# Output of a DFT surrogate for known or invented materials (not calculations)

Crystal	Space group	Theory	Isotropic average of the lattice thermal conductivity tensor at room temperature without isotopic disorder (phonon Boltzmann equation, r2SCAN meta-GGA) [W/m·K]
FeNb5O14	P-1, No. 2	ML-r2SCAN meta-GGA	3.9
Sr2SmInSe5	Cmc2_1, No. 36	ML-r²SCAN+rVV10	1.35